Estimated by a model fitted to DFT

compound  space group  case  method  result
wurtzite gallium nitride  P6₃mc, hexagonal  F–P complex (FN–PGa)  ML-estimated HSE06  association energy (positive = bound) for EF = Ev + Eg/2 -1.08 eV
corundum (alumina)  -  Cd–Y complex (CdAl–YAl)  ML-HSE06  association energy (positive = bound) for Cd_Al¹⁻ + Y_Al⁰ -> (Cd_Al-Y_Al)¹⁻ 0.07 eV
monoclinic gallium oxide  -  C–C complex (Cᵢ–Cᵢ)  ML-HSE06  association energy (positive = bound) for Fermi level at the host's own trapped hole's level -3.18 eV
zinc-blende Si₀.₅Ge₀.₅  -  B–Be complex (B_Si–Beᵢ), alloy in an ordered configuration  estimated HSE06  association energy (positive = bound) for neutral pair from neutral constituents 0.91 eV
4H-SiC  P63mc  Sn on Si's site next to interstitial C  ML-predicted HSE06  association energy (positive = bound) for Sn_Si⁰ + Cᵢ¹⁻ -> (Sn_Si-Cᵢ)¹⁻ 0.02 eV
tetragonal tin monoxide  -  Al–Mo complex (AlSn–MoSn)  ML-predicted HSE06  association energy (positive = bound) for Al_Sn¹⁻ + Mo_Sn¹⁺ -> (Al_Sn-Mo_Sn)⁰ 0.31 eV
diamond-cubic germanium  Fd3̄m, cubic  Ga–Be complex (Ga_Ge–Beᵢ)  ML-predicted HSE06  association energy (positive = bound) for Ga_Ge¹⁻ + Beᵢ²⁺ -> (Ga_Ge-Beᵢ)¹⁺ 0.87 eV
cuprous oxide  Pn3̄m, cubic  Mg–Ta complex (MgCu–TaCu)  estimated HSE06  association energy (positive = bound) for n-type limit, EF = Ec 0.19 eV
m-hafnium oxide  -  P–N complex (P_O–Nᵢ)  surrogate HSE06  association energy (positive = bound) for P_O⁵⁺ + Nᵢ¹⁺ -> (P_O-Nᵢ)⁶⁺ 1.29 eV
2H-molybdenum disulfide  -  B–Ta complex (BMo–TaMo)  ML-estimated HSE06  association energy (positive = bound) for B_Mo²⁻ + Ta_Mo¹⁻ -> (B_Mo-Ta_Mo)³⁻ -0.72 eV
rutile tin dioxide  P4₂/mnm, tetragonal  Ga–Hf complex (GaSn–HfSn)  surrogate HSE06  association energy (positive = bound) for EF = Ev + Eg/2 0.11 eV
2H-tungsten disulfide  -  C–Mg complex (CS–MgW)  ML-HSE06  association energy (positive = bound) for C_S¹⁻ + Mg_W²⁻ -> (C_S-Mg_W)³⁻ -0.38 eV